Properties predicted by machine learning for known or invented materials (not calculations):

Formula	Symmetry	Method	Result
intermetallic La2Fe2Ga	Immm	ML-r²SCAN	resistivity times mean free path along best axis 21.6 ×10⁻¹⁶ Ω m²
scandium silver telluride (ScAgTe2)	P-3m1	ML-HSE06	predicted band gap with spin-orbit coupling 0.57 eV
magnesium beryllium iron telluride (Mg23Be8FeTe32)	P-42m	ML-r2SCAN+rVV10	cohesive energy 3.31 eV/atom
cesium scandium indium oxide (Cs12Sc3In4O5)	P-3	ML-r2SCAN+rVV10	absorption of a small sphere in water (400 to 700 nm) 22.3 μm²/μm³
sodium aluminum antimonide (NaAlSb4)	Pnma	ML-r2SCAN with spin–orbit coupling	valence spin splitting 0.00 meV
InLa2TaO7	Imma	ML-r²SCAN	density 7.39 g/cm³
intermetallic Bi2Pt2Ga	Immm	ML-r²SCAN	interband ε2 (1 eV) 37.3
samarium manganese oxide (Sm2Mn2O7)	P-1	ML-r2SCAN+U	distance to the next conduction band of its spin 0.20 eV
SrZrSiO5	C2/c	ML-r²SCAN	predicted gap slope with log volume -1.93 eV
C2CoB3	Pmm2	ML-r²SCAN	cohesive energy 6.37 eV/atom
YGa2Sn	P4/mmm	ML-r²SCAN	formation energy with spin-orbit coupling -0.47 eV/atom
benitoite-type BaSnSi3O9	-	ML-r²SCAN	largest longitudinal e 0.14 C/m²